Formula, Symmetry, Case, Method, Remark, Result
(102)-oriented AgZn₂InS₄ surface, "I-42m, tetragonal", from the bulk band edges, ML-r²SCAN+rVV10, -, EA 4.5 eV
Bi5PS5, C2/m, -, ML-r2SCAN meta-GGA, -, Fermi-surface rms average of v_F 6.5 ×10⁵ m/s
La2Ti2O5S2, C2/m, -, ML-r2SCAN meta-GGA, -, band center of the strongest IR absorption 277 1/cm
CsRb2Cu3Se12, P1, at 300 K, ML-r2SCAN meta-GGA, -, percentage of κ_lat carried by phonon coherences 29
La₁₇Sn₆VO₃₆, "P1, triclinic", -, ML-r2SCAN meta-GGA, -, estimated E_g^dir (with SOC) 1.7 eV
Sm₂GeO₅, "C2/c, monoclinic", -, ML-r2SCAN meta-GGA, -, phonon free energy at 1000 K -244 meV/atom
MgCdSe₂, "P-4m2, tetragonal", "selenium antisite on the cadmium site (Se_Cd), in the growth limit that most favours this defect", ML-r²SCAN+rVV10 with HSE06 band edges, further charges may be stable, E_form at the VBM (q = +2) 0.7 eV
Gd2Si4Ir5Ru6, P-6, -, ML-r2SCAN meta-GGA, -, estimated band gap with SOC 0.0 eV
SrPbHf₂O₆, "R3, rhombohedral", -, ML-r2SCAN meta-GGA, -, r2SCAN E_g w/o SOC 3.9 eV
Ti₃Mn₂Fe₃Sb₄N, "Pmm2, orthorhombic", -, ML-r2SCAN meta-GGA, -, magnitude of the spin polarisation P at the Fermi energy 3 %
SrLa2Mg2F12, P-1, -, ML-r²SCAN with spin–orbit coupling, -, valence-band spin splitting Δ_v 0.0 meV
Zn₂ZrO₄, "P-4m2, tetragonal", -, ML-r2SCAN meta-GGA, -, estimated minimum direct band gap 2.8 eV